Estimates for ideal, clean interfaces

{"compound": "film of hexagonal Ti₂AlC(0001) on cubic NiAl(110)", "method": "ML-predicted r2SCAN+rVV10", "W_sep [J/m^2]": 4.22}
{"compound": "film of orthorhombic AlGaN₂(100) [wurtzite (11-20)] on orthorhombic SiSe₂(010)", "method": "ML-predicted r2SCAN+rVV10", "W_sep [J/m^2]": 0.41}
{"compound": "film of tetragonal Ta₄N₅(001) on orthorhombic BiF₃(010)", "method": "ML-predicted r2SCAN+rVV10", "remark": "this method failed a lab check: work of separation", "W_sep [J/m^2]": 1.66}
{"compound": "film of monoclinic Te₂O₅(100) on rhombohedral ZrCl₂(0001)", "method": "ML-predicted r2SCAN+rVV10", "W_sep [J/m^2]": 0.36}